Machine-learning estimates, not calculations

crystal  method  remark  work of separation [J/m²]
tetragonal Cu2HgSiTe4(001) deposited on cubic HfPdSn(100)  surrogate r2SCAN+rVV10  -  1.8
orthorhombic Y3Ge4(001) deposited on orthorhombic Pd3Te2(110)  surrogate r2SCAN+rVV10  -  2.2
hexagonal K3Sb(0001) deposited on hexagonal InN(0001)A  surrogate r2SCAN+rVV10  -  1
tetragonal TiSb2(112) deposited on hexagonal Co(10-11)  surrogate r2SCAN+rVV10  -  3
Td-WTe2(001) deposited on hexagonal Nb2GaC(10-10)  surrogate r2SCAN+rVV10  -  0.9
V(110) on a RuO2(100) substrate  surrogate r2SCAN+rVV10  this method has passed no lab check, and failed one on pairs that react  5.9
CuZn(110) on W2B(101) (CuAl2 structure)  surrogate r2SCAN+rVV10  this method has passed no lab check, and failed one on pairs that react  3.7
cubic TiRu(100) deposited on orthorhombic V2B3(010)  surrogate r2SCAN+rVV10  -  7.1